Learned estimates of DFT results for real and hypothetical materials:

With ML-r2SCAN meta-GGA, we obtain for AuMnY₂C (P4/mmm, tetragonal) a bulk modulus of 103 GPa.

Calculations on the rhombohedral PtCoO₂(112̄0)/cubic MgO(100) contact, coincidence cell 2 with ML-r2SCAN+rVV10 with HSE06 band edges (remark: this method failed a lab check) yield an electron barrier of 4.0 eV.

With ML-r2SCAN with HSE06 band edges, we obtain for an aluminum-for-silicon substitution (AlSi) in RuFeTiSi (F4̄3m, cubic) (growth conditions most conducive to defect formation) (remark: further charges may be stable) a formation energy with Fermi level in mid gap of -0.5 eV.

Calculations on Bi₂CuSr (P1, triclinic) with ML-r2SCAN+rVV10 yield a plasma frequency of 3.0 eV.

Calculations on amorphous Si–As–Te (7 at.% Si, 15 at.% As and 78 at.% Te) with an ML model of a learned potential yield a density of 5.4 g/cm³.

With ML-RPBE, we obtain for AuCuSr₂P₂(112̄2) (P6̄m2, hexagonal) an adsorption energy of O by RPBE of -0.4 eV.

With ML-r2SCAN meta-GGA, we obtain for amorphous HfO₂ covered by Ti₃Mn (remark: a learned potential made the glass; this method failed a lab check) an effective work function of 3.5 eV.

Calculations on In₂Mn₂BaO₈ (R3m, rhombohedral) with ML-HSE06 hybrid DFT yield an estimated band gap of 3.3 eV.

With ML-r2SCAN meta-GGA, we obtain for amorphous Si73Al17Y10 oxynitride with 6% N (remark: a learned potential made the glass) an estimated gap with tail states of 4.2 eV.

Calculations on Ag₂Ba₃Ge₂ (C2/m, monoclinic) with ML-r2SCAN meta-GGA yield a plasma frequency of 2.2 eV.

Calculations on Mg2Al4SiO10 (P21) with ML-r2SCAN0 yield an energy of formation of -3.2 eV per atom.

With ML-HSE06+SOC, we obtain for AlAs₁₋ₓSbₓ (x = 0.6875)/Hg₀.₅Cd₀.₅S₀.₈₁₂₅Te₀.₁₈₇₅, (110) orientation, at the in-plane lattice constant of InP (remark: this method failed a lab check) a hole barrier from the first layer into the second of 0.8 eV.

With ML-r2SCAN+rVV10, we obtain for ErHSe₂ (R3m, rhombohedral) a mean electron mass of 0.6 electron masses.

With ML-r2SCAN meta-GGA, we obtain for Y2Ge2Bi (P4/mbm) an energy of formation of -0.7 eV per atom.

Calculations on amorphous Ge41S37Se22 with ML-r2SCAN+D3 (remark: a learned potential made the glass) yield an estimated gap without tail states of 1.9 eV.

With ML-r2SCAN+U, we obtain for SnCu₂Si₂O₆ (C2/m, monoclinic) an estimated band gap of 1.9 eV.